Mg$_{7}$PtP$_{16}$O$_{48}$ [P$\bar{1}$] by ML-r2SCAN -> net spin moment 0.00 Bohr magnetons per atom
BiGa$_{2}$Se$_{4}$ [P4/nnc] by ML-r2SCAN+rVV10 -> net spin moment 0.00 Bohr magnetons per atom
BaAg$_{2}$Pa$_{2}$S$_{7}$ [I4/mmm] by ML-r2SCAN+rVV10 -> net spin moment 0.00 Bohr magnetons per atom
V$_{2}$Fe$_{6}$CoW$_{3}$ [C2/c] by ML-r2SCAN -> net spin moment 0.99 Bohr magnetons per atom
Ra$_{2}$CrNbO$_{6}$ [Fm$\bar{3}$m] by ML-r2SCAN+U -> net spin moment 0.00 Bohr magnetons per atom
La$_{2}$Ti$_{2}$N$_{3}$ [C2/m] by ML-r2SCAN -> net spin moment 0.00 Bohr magnetons per atom
RaGeBi$_{2}$ [I4/mmm] by ML-r2SCAN+rVV10 -> net spin moment 0.00 Bohr magnetons per atom
KCuGa$_{4}$As$_{2}$ [R$\bar{3}$m] by ML-r2SCAN -> net spin moment 0.00 Bohr magnetons per atom